the junction between In0.375Ga0.625As and In0.25Al0.375Ga0.375As grown on InP(001) was studied in ML-HSE06 + spin-orbit coupling (remark: this method failed a lab check), where its hole barrier from the first layer into the second equals 0.2 eV.
In0.8125Al0.125Ga0.0625As/In0.3125Ga0.6875As on InP(110) was studied in ML-HSE06 + spin-orbit coupling (remark: this method failed a lab check), where its hole barrier from the first layer into the second equals 0.0 eV.
Within ML-HSE06 + spin-orbit coupling, ZnSe/Al0.6875Ga0.3125As on ZnSe(001) (remark: this method failed a lab check) is found to have a hole barrier from the first layer into the second of -0.6 eV.
Within ML-HSE06 + spin-orbit coupling, the junction between InP and In0.25Al0.75As grown on Ge(110) (remark: this method failed a lab check) is found to have a hole barrier from the first layer into the second of 0.0 eV.
the junction between GaSb and In0.4375Al0.5625As0.875Sb0.125 grown on In0.875Al0.125As(001) was studied in ML-HSE06 + spin-orbit coupling (remark: this method failed a lab check), where its hole barrier from the first layer into the second equals 0.7 eV.
Al0.625Ga0.375As0.6875P0.3125/Zn0.1875Mg0.8125S0.75Se0.25 on GaAs(001) was studied in ML-HSE06 + spin-orbit coupling (remark: this method failed a lab check), where its hole barrier from the first layer into the second equals 1.8 eV.
the junction between In0.5Al0.125Ga0.375As and Zn0.375Mg0.625Se grown on GaAs(001) was studied in ML-HSE06 + spin-orbit coupling (remark: this method failed a lab check), where its hole barrier from the first layer into the second equals 1.5 eV.
the junction between In0.9375Al0.0625Sb and InSb grown on InAs(001) was studied in ML-HSE06 + spin-orbit coupling (remark: this method failed a lab check), where its hole barrier from the first layer into the second equals 0.0 eV.